Predictions of a model fitted to DFT (not simulated directly).

Within ML-r²SCAN+U, trigonal Ni₂₃OsO₂₄ (nickel osmium oxide) (P3̄m1) is found to have a lattice vibrational free energy at 1000 K of -218 meV/atom.
Within ML-r²SCAN, monoclinic Ni₄Ti₅Sb₂P₄ (Pm) is found to have a bare intraband plasma frequency ħω_p of 1.72 eV.
rhombohedral Ta₂Pb₃SeS₃ (R3m) was studied in ML-r²SCAN, where its cohesive energy Ec equals 4.74 eV/atom.
monoclinic NaCa₂ReN₄ (sodium calcium rhenium nitride) (P2₁/m) was studied in ML-r²SCAN, where its energy offset of the second conduction band from the first equals 0.43 eV.
Cs6Zn2CoH12 (P1) was studied in ML-r²SCAN, where its largest gap in the phonon spectrum equals 563 1/cm.
tetragonal Ag-Zn-Ir compound Ag₂ZnIr (P4/mmm) was studied in ML-r²SCAN, where its imaginary part of the dielectric function at 633 nm equals 17.5.
rhombohedral CoRbTeS (R3m) was studied in ML-r²SCAN shifted to the HSE06 gap, where its n⊥c (λ = 589 nm) equals 4.14.
trigonal AgSmTeO₆ (P3̄1c) (temperature: 300 K) was studied in ML-r²SCAN, where its κ_lat (grain size 100 nm) equals 4.22 W m⁻¹ K⁻¹.
monoclinic Nb₃SiSn₄Rh₈ (P2₁) was studied in ML-r²SCAN (remark: probably metallic, and in good metals electrons carry most of the heat), where its minimum lattice thermal conductivity κ_min equals 0.88 W m⁻¹ K⁻¹.
tetragonal La₂MgTi₄As₃ (lanthanum magnesium titanium arsenide) (P4̄m2) was studied in ML-r²SCAN, where its ρ equals 5.76 g cm⁻³.
Within ML-r²SCAN, tetragonal Sc-Zr-Zn compound ScZr₄Zn (P4/mmm) is found to have a σ_abs/V for a small spherical nanoparticle in water at λ = 400–700 nm of 15.9 μm²/μm³.
cubic Ga₄GeS₄ (Pa3̄) was studied in ML-r²SCAN+rVV10, where its Poisson ratio (ν) equals 0.218.